Output of a DFT surrogate for real and hypothetical materials (not simulated directly)

We ran ML-r2SCAN with HSE06 band edges on Rh2Si on GaN(000-1) (remark: this method failed a lab check) and found that its electron barrier is 1.05 eV.